Predictions of a model fitted to DFT for real and hypothetical materials (not simulated directly):

Compound & Space group & System & Functional & Remark & Result \\
\hline
Pd$_{6}$AuSn & No. 123 & - & ML-DFT (r2SCAN) & - & plasmonic quality −ε1/ε2 at 633 nm 0.44 \\
Tl$_{3}$SiP$_{12}$ & No. 190 & - & ML-DFT (r2SCAN) & - & largest harvesting figure 0.38 GPa \\
Ba2Zn7O18 & P-1 & - & ML-DFT (r2SCAN) & - & r2SCAN gap without the coupling 2.37 eV \\
Al$_{4}$C$_{3}$ (aluminium carbide) & No. 166 & Si substitutional on C, in the growth that favours it most & ML-r2SCAN with HSE06 band edges & further charges may be stable & formation energy with Fermi level at valence band top (charge +2) 1.85 eV \\
Sc$_{2}$Pd$_{3}$Mg$_{2}$ & No. 12 & - & ML-DFT (r2SCAN) & - & hydrostatic bulk modulus 89 GPa \\
In$_{2}$BiH$_{9}$ & No. 35 & - & ML-DFT (r2SCAN) & - & strongest infrared line's intensity 2477 km/mol \\
FrSc$_{3}$SnRuRh & No. 38 & - & ML-DFT (r2SCAN) & - & volume 26.0 Å³/atom \\
SrMgCu$_{2}$Ga$_{2}$ & No. 164 & - & ML-DFT (r2SCAN) & - & hydrostatic bulk modulus 62 GPa \\
Sr$_{4}$SeS$_{3}$ & No. 166 & - & ML-r2SCAN+rVV10 & - & highest phonon frequency 286 cm-1 \\
BaAu$_{2}$GaSi & No. 129 & - & ML-DFT (r2SCAN) & - & lowest plasmon 11.7 eV \\
CsNaHfS$_{3}$ & No. 15 & - & ML-DFT (r2SCAN) & - & distance to the next conduction band 0.52 eV \\
MoCuO$_{4}$ & No. 12 & - & ML-DFT (r2SCAN) & - & distance to the next valence band 0.052 eV \\
Mg$_{8}$Zn$_{7}$CdS$_{16}$ & No. 139 & - & ML-r2SCAN+rVV10 shifted to the HSE06 gap & - & birefringence at 589 nm 0.0101 \\
La$_{4}$Au$_{3}$Al & No. 25 & - & ML-DFT (r2SCAN) & - & formation energy with spin-orbit coupling -0.77 eV/atom \\
CsAgTiF$_{6}$ & No. 149 & - & ML-DFT (r2SCAN) & - & distance to the next conduction band 0.01 eV \\
YAg3S4 & I-42m & - & ML-DFT (r2SCAN) & - & elastic constant (C33) 82 GPa \\